tetragonal Fe-Co-Zn compound Fe₂Co₉Zn (space group P4/mmm); ML-r²SCAN; second-order elastic constant C11 242 GPa
triclinic CaGaAcSSe₃ (space group P1); ML-r2SCAN+rVV10; second-order elastic constant C11 88 GPa
AgZnTaS4 (space group Imma); ML-r²SCAN; second-order elastic constant C11 126 GPa
trigonal NpMn₂Co₂TeO₁₂ (space group P3̄m1); ML-r2SCAN+U; second-order elastic constant C11 313 GPa
cubic manganese indium chromium sulfide MnInCr₄S₈ (space group F4̄3m); ML-r²SCAN; second-order elastic constant C11 114 GPa
orthorhombic Ag₄AsP₃ (space group Pmm2); ML-r²SCAN; second-order elastic constant C11 113 GPa
YbPtIn (space group P-62m); ML-r²SCAN; second-order elastic constant C11 132 GPa
hexagonal BaIn₂NiTe₅Au₂ (space group P6₃/mmc); ML-r2SCAN+rVV10; second-order elastic constant C11 81 GPa
Cu5In3 (space group P-1); ML-r²SCAN; second-order elastic constant C11 159 GPa
tetragonal Pt-Co-Ga compound Pt₂CoGa (space group I4/mmm); ML-r²SCAN; second-order elastic constant C11 293 GPa
VIr4Zn2Sn (space group P4/mmm); ML-r²SCAN; second-order elastic constant C11 360 GPa
Ca15Ta5Nb9V6O40 (space group Pmmm); ML-r²SCAN; second-order elastic constant C11 318 GPa
rhombohedral CsZn₂(BO₃)Cl₂ (space group R32); ML-r²SCAN; second-order elastic constant C11 84 GPa
orthorhombic Sr₂LiAgP₂O₈ (space group Fdd2); ML-r²SCAN; second-order elastic constant C11 123 GPa
trigonal Sr-Pt-Zn compound Sr₂PtZn₆ (space group P3̄m1); ML-r²SCAN; second-order elastic constant C11 91 GPa
triclinic C₁₀H₁₆FeO₁₀ (space group P1̄); ML-r2SCAN+U+rVV10; second-order elastic constant C11 42 GPa
tetragonal Mg-Zn-Rh compound Mg₅ZnRh₄ (space group P4/mmm); ML-r²SCAN; second-order elastic constant C11 163 GPa
BiAs3S6 (space group P21/m); ML-r2SCAN+rVV10; second-order elastic constant C11 57 GPa
monoclinic Sr-Ca-Ag compound Sr₂Ca₃Ag₂ (space group C2/m); ML-r²SCAN; second-order elastic constant C11 31 GPa
monoclinic sodium protactinium uranium selenide Na₂PaUSe₄ (space group P2/m); ML-r2SCAN+rVV10; second-order elastic constant C11 81 GPa
AgGa5S8 (space group P-42m); ML-r2SCAN+rVV10 and r2SCAN; second-order elastic constant C11 77 GPa
triclinic iron oxide Fe₁₉O₃₀ (space group P1); ML-r2SCAN+U; second-order elastic constant C11 285 GPa
tetragonal LaRu₂SiAs (space group I4mm); ML-r²SCAN; second-order elastic constant C11 275 GPa
triclinic KRbNaAlBi₂ (space group P1); ML-r2SCAN+rVV10; second-order elastic constant C11 30 GPa